Learned estimates of DFT results for materials that may not exist (not calculations):

When AlOF in Pmmn is calculated with ML-r2SCAN+rVV10 shifted to the HSE06 gap, the Abbe number is 100.
When triclinic C17H17BrO3 in No. 2 is calculated with ML-r2SCAN+rVV10 shifted to the HSE06 gap, the Abbe number is 23.2.
We ran ML-r2SCAN shifted to the HSE06 gap on ErWO4Cl in C2/m and found that its Abbe number is 35.7.
When monoclinic V(AsO4)F in No. 12 is calculated with ML-r2SCAN+U shifted to the HSE06 gap, the Abbe number is 17.9.
We ran ML-r2SCAN+U shifted to the HSE06 gap on trigonal Ca3Sc4In2O12 in No. 152 and found that its Abbe number is 37.1.
When monoclinic C2H5ClI6PbSe in No. 14 is calculated with ML-r2SCAN shifted to the HSE06 gap with spin–orbit coupling, the Abbe number is 5.29.
We ran ML-r2SCAN+rVV10 shifted to the HSE06 gap on trigonal Fr3K5Ag6AuBr13 in No. 164 and found that its Abbe number is 18.1.
When monoclinic C7H8N2P in No. 12 is calculated with ML-r2SCAN+rVV10 shifted to the HSE06 gap, the Abbe number is 15.4.
When hexagonal Cs3Sc2O7Br in No. 194 is calculated with ML-r2SCAN shifted to the HSE06 gap, the Abbe number is 39.0.
When rhombohedral BiAlF6 in No. 148 is calculated with ML-r2SCAN shifted to the HSE06 gap with spin–orbit coupling, the Abbe number is 41.4.
We ran ML-r2SCAN+U shifted to the HSE06 gap on monoclinic Fr2NpO2Br4 in No. 14 and found that its Abbe number is 19.7.
When tetragonal Na2HgHfF8 in No. 82 is calculated with ML-r2SCAN shifted to the HSE06 gap, the Abbe number is 63.